ML estimates for known or invented materials (not first-principles results)

Within ML-DFT (r2SCAN), a neutral vacant O site in Ga2Ni3CO8 in R-3m, rhombohedral (O-rich) is found to have a formation enthalpy of 4.27 eV. A neutral O vacancy in Cs2RbPaO4 in P2/m (O-rich) was studied in ML-DFT (r2SCAN), where its formation enthalpy equals 6.02 eV.